Machine-learning estimates, not calculations

Calculations on an Im-3m Na(110)/Pm-3m SrMg(110) junction with ML-r2SCAN+rVV10 yield an interface separation energy of 0.69 J m-2.

Calculations on Imm2 Cu2GeTe3(010) on C2/m Nb6C5(110) with ML-r2SCAN+rVV10 yield an interface separation energy of 2.01 J m-2.

Calculations on a P-3m1 Ti2O(01-11)/Fm-3m Pd(111) junction with ML-r2SCAN+rVV10 yield an interface separation energy of 4.52 J m-2.

With ML-r2SCAN+rVV10, we obtain for a P4/mbm Mo3B2(100)/P-6m2 WC(11-20) junction an interface separation energy of 5.2 J m-2.

Calculations on an I4_1/amd HfSiO4(100)/I4_1/amd YPO4(100) junction with ML-r2SCAN+rVV10 yield an interface separation energy of 2.21 J m-2.

With ML-r2SCAN+rVV10, we obtain for a Pm-3m LuPd(110)/I4/mmm Bi2O2Se(103) junction (remark: this method failed a lab check: work of separation) an interface separation energy of 2.19 J m-2.

Calculations on P4/mmm TiAl(101) on C2221 Y3TaO7(110) with ML-r2SCAN+rVV10 (remark: this method failed a lab check: work of separation) yield an interface separation energy of 1.96 J m-2.

With ML-r2SCAN+rVV10, we obtain for a C2/m Pt3Si(10-1)/Fm-3m Mg2Si(110) junction (remark: this method failed a lab check: work of separation) an interface separation energy of 2.87 J m-2.

Calculations on a Pnma MoGe2(001)/I4/mmm Dy2O2Te(101) junction with ML-r2SCAN+rVV10 (remark: this method failed a lab check: work of separation) yield an interface separation energy of 1.33 J m-2.

Calculations on a Fd-3m HfMo2(111)/Pm-3m YbIn(111) junction with ML-r2SCAN+rVV10 yield an interface separation energy of 3.95 J m-2.

Calculations on P-3m1 Zr5Te6(11-20) on Cmcm TiSi2(001) with ML-r2SCAN+rVV10 yield an interface separation energy of 1.78 J m-2.

Calculations on a P6/mmm TaB2(10-12)/F-43m NiMnSb(110) junction with ML-r2SCAN+rVV10 yield an interface separation energy of 3.02 J m-2.

With ML-r2SCAN+rVV10, we obtain for a P-6m2 WC(10-10)/I4_1/amd NbBO4(110) junction (remark: this method failed a lab check: work of separation) an interface separation energy of 1.31 J m-2.

With ML-r2SCAN+rVV10, we obtain for a Cmcm TaB(001)/Pm-3m SrZrO3(110) junction (remark: this method failed a lab check: work of separation) an interface separation energy of 1.99 J m-2.

Calculations on a P6_3/mmc Be(0001)/Pm-3m YB6(111) junction with ML-r2SCAN+rVV10 yield an interface separation energy of 2.57 J m-2.

With ML-r2SCAN+rVV10, we obtain for a P4/mmm FePt(001)/R-3c LaAlO3(01-12) junction (remark: this method failed a lab check: work of separation) an interface separation energy of 1.58 J m-2.